Crystal	Space group	System	Method	Remark	Result
interface of CdxMg1−xS (x = 0.125) with In0.125Ga0.875P0.8125Sb0.1875 grown on GaAs(001)	-	-	ML-HSE06 with spin–orbit coupling	this method failed a lab check	electron barrier from the first layer into the second -0.09 eV
K4PH	C2/c	-	ML-DD-r²SCANH with spin-orbit coupling	-	estimated band gap 2.11 eV
V3Sn on 4H-SiC(000-1)	-	-	ML-r²SCAN with HSE06 band edges	this method failed a lab check	electron barrier 1.39 eV
a-Se0.58S0.23Sb0.19	-	-	ML-r²SCAN+rVV10	a learned potential made the glass	formation energy -0.02 eV/atom
nickel carbide (NiC8)	P6/mmm, No. 191	-	ML-DFT (r2SCAN)	-	bulk modulus 193 GPa
amorphous tungsten trioxide	-	-	ML-r²SCAN+rVV10	a learned potential made the glass	formation energy -2.20 eV/atom
calcium tin sulfide (CaSnS3)	Pnma, No. 62	-	ML-DFT (r2SCAN)	-	hole mass 1.05 m_e
TiB(101) (FeB structure) covered by Pd(111)	-	-	ML-r²SCAN+rVV10	this method failed a lab check	work of separation 4.46 J/m²
SrMgSn intermetallic	Pnma, No. 62	-	ML-r²SCAN, over all directions	-	mean electron effective mass 0.32 electron masses
tetragonal AlInP2(001) [zincblende (100)] with an orthorhombic Fe3C(110) overlayer	-	-	ML-r²SCAN+rVV10	this method failed a lab check	work of separation 2.13 J/m²
AlBaO6SbSr	F-43m, No. 216	neutral missing O atom (v_O), O-rich	ML-hybrid DFT (HSE06)	-	formation energy 4.14 eV
ZnGa2Se4 (zinc selenogallate)	I-4, No. 82	substitutional As on the Se site (As_Se)	ML-r²SCAN with HSE06 band edges	further charges may be stable	transition level above valence band (0/-1) 1.08 eV
film of orthorhombic Cs2S3(110) on cubic BaSnO3(100)	-	-	ML-r²SCAN+rVV10 with HSE06 band edges	-	valence offset (film less substrate) 1.84 eV
bilayer MgMoSeO6	-	-	ML-r²SCAN+rVV10	this method failed a lab check	work of separation 0.460 J/m²
LiYF4(112) (scheelite structure) covered by Pb(111)	-	-	ML-r²SCAN+rVV10 with HSE06 band edges	-	electron barrier 3.74 eV
interface of InxAl1−xAs (x = 0.375) with ZnxMg1−xTe (x = 0.9375) grown on InP(001)	-	-	ML-HSE06 with spin–orbit coupling	this method failed a lab check	electron barrier from the first layer into the second 0.68 eV
interface of Al0.125Ga0.875As0.375Sb0.625 with Si1−xGex (x = 0.875) grown on Cd0.375Mg0.625S(001)	-	-	ML-HSE06 with spin–orbit coupling	this method failed a lab check	electron barrier from the first layer into the second -0.27 eV
In0.625Al0.375P/In0.25Ga0.75As on GaAs(001)	-	-	ML-HSE06 with spin–orbit coupling	this method failed a lab check	electron barrier from the first layer into the second -0.54 eV
HfGeTe4 bilayer	-	-	ML-r²SCAN+rVV10	this method failed a lab check	work of separation 0.345 J/m²
amorphous zirconium titanium oxynitride (Ti/(Zr+Ti) = 0.47, N/(N+O) = 0.1)	-	-	ML-r²SCAN with HSE06's shift	a learned potential made the glass; this method failed a lab check	estimated Tauc gap 3.69 eV
Pt(100)/BiOI monolayer junction	-	-	ML-r²SCAN+rVV10	-	unrelaxed work of separation 0.97 J/m²
Sb(01-12)/PtSe2 monolayer junction	-	-	ML-r²SCAN+rVV10	-	unrelaxed work of separation 0.39 J/m²
R-3 CaSnO3(10-14) on Pmn21 Cu2HgSiS4(010)	-	-	ML-r²SCAN+rVV10 with HSE06 band edges	-	valence offset (film less substrate) -2.43 eV
Fddd RuGa2(001) on Fm-3m LiCl(100)	-	-	ML-r²SCAN+rVV10 with HSE06 band edges	-	valence offset (film less substrate) 4.25 eV